Machine-learning estimates for real and hypothetical materials (not first-principles results):

Rb₆Ag₃Ta₂SbTe₁₂ (Cmmm, no. 65), neutral Ag vacancy (V_{Ag}), silver chemical potential at its upper limit; ML-r²SCAN+rVV10; formation enthalpy 1.0 eV
CaYB₃ (P4̄2m, no. 111), neutral Y vacancy (V_{Y}), yttrium chemical potential at its upper limit; ML-DFT-r2SCAN; formation enthalpy 3.5 eV